Crystal	Space group	System	Method	Remark	Result
Ta$_2$Rh$_3$Si	P6$_3$/mmc, #194	(10-12)-oriented surface	ML-r2SCAN meta-GGA	-	specific surface energy 2.52 J m-2
film of ZrO$_2$(110) [Pca2$_1$] on Sb$_2$Te$_3$(0001) [R-3m]	-	-	ML-r²SCAN+rVV10 with HSE06 band edges	-	valence-band offset (ZrO$_2$ minus Sb$_2$Te$_3$) -2.26 eV
amorphous Si84Ba11B5 oxynitride with 46% N	-	-	ML-r2SCAN meta-GGA	a learned potential made the glass	static relative permittivity ε$_r$ 7.26
film of NaBr(100) [Fm-3m] on SrCN$_2$(11-20) [R-3m]	-	-	ML-r²SCAN+rVV10 with HSE06 band edges	-	valence-band offset (NaBr minus SrCN$_2$) -1.30 eV
La(111)/MgSiN$_2$(010) (β-NaFeO2 type)	-	-	ML-r²SCAN+rVV10 with HSE06 band edges	-	Schottky barrier Φ$_n$ 2.56 eV
CdSe(110) [F-43m] contacted by Co(10-10) [P6$_3$/mmc], coincidence cell 3	-	-	ML-r²SCAN+rVV10 with HSE06 band edges	this method failed a lab check	Schottky barrier Φ$_n$ -0.27 eV
Nd$_2$CaGeO$_6$	C2/c, #15	-	ML-r2SCAN meta-GGA	-	bulk modulus B$_0$ 121 GPa
NaTa0.5Sb0.5O3/CaTiO3 on LaScO3(001)	-	-	an ML model of a dielectric-dependent hybrid with spin–orbit coupling	this method failed a lab check	conduction-band offset (CaTiO$_3$ minus NaTa$_{0.5}$Sb$_{0.5}$O$_3$) -0.45 eV
C$_{28}$H$_{28}$Cd$_2$I$_2$N$_6$S$_2$	P-1, #2	-	ML-HSE06 hybrid DFT	-	estimated bandgap 3.31 eV
RbAlF$_4$(100) [P4/mbm]/TiPtGe(100) [F-43m] interface	-	-	ML-r²SCAN+rVV10	this method failed a lab check	work of separation 0.58 J m-2
TbCrO$_4$ (terbium chromate(V))	I4$_1$22, #98	-	ML-r²SCAN+U	without LO-TO splitting	maximum zone-center phonon frequency (no LO-TO splitting) 891 cm-1
glassy hafnium strontium oxynitride (Hf$_{0.89}$Sr$_{0.11}$O$_{1.005}$N$_{0.59}$)	-	-	ML-r²SCAN+rVV10	a learned potential made the glass	Young's modulus of elasticity 143 GPa
Bi10Cu11Sb2S23	Pm	(001) surface	ML-RPBE	-	RPBE ΔE$_{ads}$(*O) 1.02 eV
Sc$_5$Cu$_2$	I4/mmm, #139	(107)-oriented surface	ML-r2SCAN meta-GGA	-	specific surface energy 1.35 J m-2
monolayer BiOCl on ZrTe2	-	-	ML-r²SCAN+rVV10 with HSE06 band edges	this method failed a lab check	Schottky barrier Φ$_n$ 0.32 eV
NaSn$_2$C$_6$S$_2$	R3m, #160	-	ML-r2SCAN meta-GGA	-	formation enthalpy -0.22 eV/atom